Compound; Functional; Remark; Barrier height for electrons going from In0.4375Ga0.5625As0.25Sb0.75 to In0.75Al0.25As [eV]
In0.4375Ga0.5625As0.25Sb0.75/InAlAs (In fraction 0.75) heterojunction on GaP(001); ML-HSE06 + spin-orbit coupling; this method failed a lab check; 0.0